Estimates, from a fitted model

For each compound: ML-estimated lattice constant a [Å]; ML-estimated modulus of elasticity [GPa]; ML-estimated bulk modulus [GPa]; ML-estimated thermal conductivity [W m⁻¹ K⁻¹]; ML-estimated Debye temperature [kelvins]
gallium(I) iodide (GaI) (P4_2/ncm): 5.16 26.9 19.4 1.1 149
GePt7 (Fm-3m): 7.8 153 262 14 211
YGa2As2 (I4/mmm): 4.05 101 71 4.4 291
GaFe3Cl12 (P3_112): 8.4 20.6 15.2 1.5 190
Ce2Pd21B6 (Fm-3m): 8.5 152 177 24 277
AlCe4Ru (F-43m): 13.6 52 52 0.9 169
Er3AlC (Pm-3m): 4.70 159 89 2.9 332
K4Cs2Co2O5 (P4_2/mnm): 7.4 32.3 37.3 1.1 218
CaRu2Si2 (I4/mmm): 4.15 171 118 25 379
Cu3PClO4 (P2_13): 7.1 72 75 1.8 335
Yb2NbAg2 (P4_2/mnm): 7.0 64 67 19 172
KAgSO4 (P31c): 6.07 36.6 39.7 1.0 264
LaSiSbO6 (P312): 5.13 182 150 5.4 494
YCu2Si2 (I4/mmm): 3.97 184 114 55 451
ZrNbPd (Im-3m): 3.61 122 151 19 250
Pb0.5244Ba0.0276Cd0.273Sr0.175F2 (Fm-3m): 6.05 65 65 0.70 247
TbRh4Ta12 (Im-3): 7.4 216 213 12 267
Y4H4Rh (I4/m): 8.9 96 71 9 327
InRu (P4/mmm): 3.15 187 166 46 321
LiYMgO3 (P2_13): 5.29 179 118 4.4 605
CsCuNiF6 (Fd-3m): 8.4 46.1 37.4 1.5 238
Li6PbO5 (I4mm): 5.52 130 78 3.6 512
Sn0.92Si0.08Se2 (P-3m1): 3.86 45.2 33.2 3.5 179
Sr2ZrO4 (I4/mmm): 4.10 173 126 2.9 488
CeCuGe3 (I4mm): 4.34 113 86 15 284
CeMn6Br6 (P6/mmm): 7.2 39.7 27.4 1.2 192
KBe2B2PbO6F (P-31c): 5.16 93 61 2.1 403
Er4Ge2S3O7 (I4_1/amd): 10.2 146 122 2.5 372
Ca0.27Sm1.73CoO4 (I4/mmm): 4.82 174 152 2.1 414
V0.96Mo0.04O2 (P4_2/mnm): 4.42 246 221 4.3 663
Ca0.72Yb0.28Al3Pd2 (P6/mmm): 9.3 139 110 27 366
RhCo2 (P63/mmc): 2.79 244 210 90 433